None of the values below was calculated or measured; each is a machine-learned estimate of what the named method would yield. Some random noise has been added.

We report the surrogate HSE06 full dissociation energy (cost of separating the cluster into a vacancy and individual dopants, all neutral) for the dopant-decorated vacancy Zn2V in Ge (Fd-3m) as 2.03 eV.
Surrogate HSE06 | germanium containing the Ni_i defect attached to a vacant site bordered by two B in substitutional positions | interstitial trapping energy (energy before capture minus energy after, neutral charge states throughout) | 2.98 eV
Surrogate HSE06 | a vacant site bordered by three C in substitutional positions in germanium after capturing the Fe interstitial (remark: all defects neutral) | binding energy of the added interstitial | 3.46 eV
Question: For the Bi_Ge substitutional defect and one Na atom in place of a host Ge atom on neighbouring sites in Ge (remark: all defects neutral), what is the pair binding energy in surrogate HSE06? Answer: about 2.2 eV.
